Machine-learning estimates, not calculations

Task: estimate the surrogate HSE06 result for fluorine at a substitutional site neighboring a nitrogen interstitial (F_Ge–N_i) in Ge.
Answer: E_b ((F_Ge-N_i)^{2+} formed from F_Ge^{+} + N_i^{+}, positive if bound) 2.19 eV

Q: What does ML-HSE06 give for a copper interstitial neighboring a hydrogen interstitial (Cu_i–H_i) in m-HfO2?
A: The E_b ((Cu_i-H_i)^{3+} formed from Cu_i^{2+} + H_i^{+}, positive if bound) is -0.32 eV.

Q: What does ML-estimated HSE06 give for aluminum at a substitutional site neighboring zinc at a substitutional site (AlC–ZnC) in diamond (C)?
A: The E_b ((Al_C-Zn_C)^{2+} formed from Al_C^{+} + Zn_C^{+}, positive if bound) is 3.97 eV.

Q: What does ML-predicted HSE06 give for interstitial K next to interstitial O in alpha-quartz SiO2 (P3221)?
A: The E_b ((K_i-O_i)^{+} formed from K_i^{+} + O_i^{0}, positive if bound) is 0.35 eV.

Task: estimate the ML-HSE06 result for fluorine at the oxygen position neighboring niobium at the zinc position (FO–NbZn) in zinc oxide ZnO.
Answer: E_b (neutral pair from neutral constituents, positive if bound) -0.64 eV

Q: What does estimated HSE06 give for aluminum at the lanthanum position neighboring phosphorus at the lanthanum position (AlLa–PLa) in A-type La2O3?
A: The E_b ((Al_La-P_La)^{3-} formed from Al_La^{0} + P_La^{3-}, positive if bound) is 0.33 eV.

Task: estimate the ML-estimated HSE06 result for nitrogen at the oxygen position neighboring a lithium interstitial (N_O–Li_i) in magnesium oxide MgO.
Answer: E_b ((N_O-Li_i)^{0} formed from N_O^{-} + Li_i^{+}, positive if bound) 0.75 eV

Task: estimate the ML-predicted HSE06 result for fluorine at the oxygen position neighboring magnesium at the gallium position (FO–MgGa) in indium gallium zinc oxide InGaZnO4 (P2/m) (ordered alloy).
Answer: E_b ((F_O-Mg_Ga)^{0} formed from F_O^{+} + Mg_Ga^{-}, positive if bound) 0.69 eV